Estimates for ideal, clean interfaces

compound, functional, work of separation W_sep [J/m^2]
Ta4AlC3(0001)/HfIr3(100) stack, estimated r²SCAN+rVV10, 6.84
YNiSb(100)/magnesium hydride (100) stack, estimated r²SCAN+rVV10, 1.22